These calculated values have been blurred a little, so none is exact.

The approximate r2SCAN meta-GGA prediction for the segregation energy (from the interior of Si0.75Ge0.25) of interfacial Na_i in Si₀.₇₅Ge₀.₂₅/Si(110) (1.19×10¹⁴/cm²) (remark: the alloy is an ordered stand-in) is 0.03 eV.
As for the Si_Hf-W_Hf associate in ordered Hf₀.₅Zr₀.₅O₂ (Pc, ordered alloy structure), the binding energy (positive if they attract) (between neutral defects) with approximate HSE06 hybrid DFT comes out at -0.35 eV.
The transition level above valence band (+6/+4) that approximate r2SCAN meta-GGA assigns to C on O's site next to Ti on Hf's site in HfO2 (Pca21) (remark: the host may rearrange around C_O–Ti_Hf(+6); C_O–Ti_Hf(+6) may not be converged; the host may rearrange around C_O–Ti_Hf(+4)) is about 0.8 eV.
Q: What is the approximate HSE06 hybrid DFT metastable transition level above valence band (+1/0) for the Vac_O-Vac_Ti associate in anatase TiO₂ (I4₁/amd) (remark: the host may rearrange around v_O–v_Ti(+1); the host may rearrange around v_O–v_Ti(0))? A: 2.0 eV.
For a system consisting of migration of the copper interstitial in θ-Al₂O₃ (+1 charge state), the approximate r2SCAN meta-GGA upper bound on the migration barrier (within the (2 0 -1) plane) is about 1.91 eV.
The predicted metastable transition level above valence band (0/-1) for the N_P-Vac_In associate in In1 P1 (remark: N_P–v_In(0) can rearrange into a lower defect; the host may rearrange around N_P–v_In(0); N_P–v_In can rearrange into a lower defect), using approximate HSE06 hybrid DFT, is about 0.4 eV.
Method: approximate HSE06 hybrid DFT; property: metastable transition level above valence band (-2/-3); structure: the Nb_Ti-Vac_Ti associate in rutile (TiO₂) (remark: sensitive to the host's soft mode); value: about 0.18 eV.
Applied to nitrogen occupying the arsenic site at the boundary between the In₀.₂₅Ga₀.₇₅As layer and the underlying GaAs(001) (0.78×10¹⁴/cm²), approximate r2SCAN meta-GGA gives the segregation energy (from the interior of In0.25Ga0.75As) as about 0.05 eV.
With approximate HSE06 hybrid DFT, the migration barrier (along [0 1 0]) for F migration by the vacancy mechanism in Ga2O3 (C2/m, β-phase, on O's site, paired with a vacancy of O, charge +1) is 3.4 eV.
In the case of a Σ3(111) grain boundary in Mo with O for its roomy atom, in a 2-fold cell, the segregation energy per defect from approximate r2SCAN (Ansatz, on a learned potential's structure, mesh ang: 32) is -2.02 eV.
At the approximate HSE06 hybrid DFT level, the binding energy (positive if they attract) (between neutral defects) for the S_C-Hᵢ associate in 4H-SiC (P6₃mc) is 2.6 eV.
